compound & space group & system & theory & remark & result \\
\hline
Sc$_{2}$TiVO$_{6}$ & R3 & - & ML-r²SCAN+U, with HSE06's ε∞ & - & static relative permittivity 20.4 \\
Ru2In3Ge & Pn-3m & (110) surface & ML-DFT-r2SCAN & - & γ$_{surf}$ 1.07 J/m² \\
KCr(MoO4)2 & P-43m & - & ML-DFT-HSE06 & - & ion-clamped dielectric constant 3.13 \\
NbNi$_{3}$ in contact with germanium(110) & - & - & ML-r²SCAN with HSE06 band edges & this method failed a lab check & n-type barrier height 0.51 eV \\
Rh$_{2}$Ge in contact with Ga$_{2}$AsSb(001) & - & - & ML-DFT-r2SCAN & - & energy per unit interface area 0.50 J/m² \\
YRu$_{2}$BN & Pmm2 & - & ML-DFT-r2SCAN & - & unscreened plasma frequency 4.00 eV \\
Ta$_{3}$Fe$_{8}$BMo$_{2}$Pd & R3m & - & ML-DFT-r2SCAN & - & bulk modulus K 199 GPa \\
CoTa$_{3}$O$_{8}$ & Cm & - & ML-PBEsol+U & - & ion-clamped dielectric constant 6.81 \\
Sc$_{2}$RuAu & P4/mmm & - & ML-DFT-r2SCAN & - & unscreened plasma frequency 5.35 eV \\
LiAgIr$_{6}$(015) surface & Imm2 & - & ML-BEEF-vdW, on RPBE's structures & - & adsorption energy ΔE_Cl calculated with the BEEF-vdW functional -1.30 eV \\
Mg$_{3}$ZnBi$_{2}$O$_{7}$ & Pmmm & - & ML-DFT-r2SCAN & - & ion-clamped dielectric constant 4.74 \\
Sc$_{6}$Ti$_{3}$B$_{6}$P$_{10}$Ir$_{5}$ & Pmm2 & - & ML-DFT-r2SCAN & - & predicted energy band gap 0.00 eV \\